# Neural-network predictions for materials that may not exist (not first-principles results)

non-crystalline Ge28As25S47 by an ML model of a learned potential -> ρ_mass 3.36 g/cc
amorphous Al52Si48 oxynitride with 19% N by an ML model of a learned potential -> ρ_mass 2.71 g/cc
amorphous Si63Al37 oxynitride with 32% N by an ML model of a learned potential -> ρ_mass 2.71 g/cc
non-crystalline Ga11Si10As25Te54 by an ML model of a learned potential -> ρ_mass 4.94 g/cc
non-crystalline Si4Sb8Se21S67 by an ML model of a learned potential -> ρ_mass 2.79 g/cc
non-crystalline Ga16Ge18S66 by an ML model of a learned potential -> ρ_mass 2.79 g/cc
non-crystalline 97.4SiO2·2.6Y2O3 by an ML model of a learned potential -> ρ_mass 2.30 g/cc
amorphous Al49Mg41Y10 oxynitride with 35% N by an ML model of a learned potential -> ρ_mass 3.22 g/cc
non-crystalline 59SiO2-21.8Y2O3-6.4La2O3-12.8MgO (mol%) by an ML model of a learned potential -> ρ_mass 3.94 g/cc
non-crystalline Si0.8La0.2O1.244N0.437 by an ML model of a learned potential -> ρ_mass 3.42 g/cc
non-crystalline Ga9As63Te9Se19 by an ML model of a learned potential -> ρ_mass 4.73 g/cc
non-crystalline Ge35As11Sb19Se35 by an ML model of a learned potential -> ρ_mass 5.00 g/cc